In place of calculations or measurements, all entries below give a machine-learned model's estimate of what the named method would yield. Some random noise has been added.

Method: ML-predicted r²SCAN+rVV10; property: work of separation; structure: Mo(110) deposited over chlorine at a dose of 7.1e14 cm^-2 on β-gallia-structured Ga2O3(100) (remark: this method failed a lab check: a work of adhesion's change between two substrates); value: about 0.5 J/m2.
ML-predicted r2SCAN meta-GGA | the TiN(001)-on-Mo-ended Mo2B(001) interface carrying 9.8e14 sulfur atoms per square centimetre (remark: not checked against measurements) | relaxed work of adhesion | about 0.9 J/m2
Q: What is the ML-predicted r2SCAN meta-GGA relaxed work of separation (cost per unit area of detaching the film, with the impurity on the more favourable face) for the Ru(0001)/Sr-ended SrSnO3(010) interface after the addition of 1.0e15 atoms/cm² of hydrogen (remark: not checked against measurements)? A: 0.8 J/m2.
The ML-predicted r²SCAN+rVV10 functional places the relaxed film-substrate work of separation for W(110) bonded to tungsten carbide-structured TaN(10-10) with 3.6e14 atoms/cm² of hydrogen in between (remark: this method has passed no lab check, and failed one on pairs that react) at 2.6 J/m2.
For the Rh(111)/IrO2(101) boundary decorated with manganese at a dose of 8.2e14 cm^-2 (remark: not checked against measurements), we find the ML-predicted r2SCAN meta-GGA relaxed work of separation (impurity left on the energetically preferred surface) to be about 3.4 J/m2.
The ML-predicted r²SCAN+rVV10 functional places the separation energy per unit area (after relaxation, impurity kept on the side that minimizes the energy) for W(110) on baddeleyite-structured HfO2(-111) with sulfur at 9.2 atoms per nm² between them (remark: this method failed a lab check: a work of adhesion's change between two substrates) at 0.2 J/m2.
The ML-predicted r2SCAN meta-GGA functional places the work of separation (relaxed separated slabs minus the joined interface, per unit area, with the impurity on its preferred side) for an interface holding a sheet density of 1.2e15 nitrogen atoms per cm² between Zr(0001) and Ti-ended TiB2(0001) (remark: not checked against measurements) at 4.0 J/m2.
The ML-predicted r²SCAN+rVV10 value of the relaxed separation work for the Pb(001)/TaN-ended ε-TaN-structured TaN(11-21) interface after the addition of 8.6e14 nitrogen atoms per square centimetre (remark: this method has passed no lab check, and failed one on pairs that react) is 0.8 J/m2.
The entry for Sn(100) on Sc-ended ScB2(0001) with 4.5e14 atoms/cm² of oxygen trapped beneath the film (remark: not checked against measurements) records the ML-predicted r2SCAN meta-GGA interfacial work of separation (both surfaces relaxed, impurity retained by the one that binds it more strongly) as 1.0 J/m2.
Q: What is the ML-predicted r²SCAN+rVV10 work of separation (relaxed, with the impurity staying on whichever surface gives the lower energy) for an interface holding 12.0 atoms/nm² of chlorine between Sn(100) and Li2O(111) (remark: this method failed a lab check: a work of adhesion's change between two substrates)? A: 0.58 J/m2.
